Surrogate-model predictions for possibly hypothetical materials (not calculations)

ZnNa2SiSe4 (space group P4/nbm) by ML-DD-RSH-CAM => estimated energy gap 3.50 eV
Ru2CuTe2 (space group P4/mbm) by ML-HSE => estimated energy gap 0.00 eV
Cu2NaIFCl (space group P2_1/m) by ML-HSE => estimated energy gap 2.97 eV
VBi2Te5 (space group P4/mmm) by ML-HSE => estimated energy gap 0.00 eV
Tl2Si4Sn3Se13S2 (space group P-1) by ML-HSE => estimated energy gap 2.13 eV
Rb4GeO4 (space group Imm2) by ML-HSE => estimated energy gap 4.04 eV
Zn4Si10O23F2 (space group C2) by ML-HSEsol => estimated energy gap 5.97 eV
ZnY3Sc4O12 (space group R32) by ML-HSE => estimated energy gap 0.00 eV
Ca12GePb3S16 (space group P6_3/m) by ML-HSE => estimated energy gap 1.96 eV
Cs2Cu2PbO4 (space group C2/c) by ML-HSE => estimated energy gap 2.94 eV
CuZrPS (space group Pnma) by ML-HSE => estimated energy gap 0.24 eV
Pa2BaN4 (space group Cmcm) by ML-HSE => estimated energy gap 1.96 eV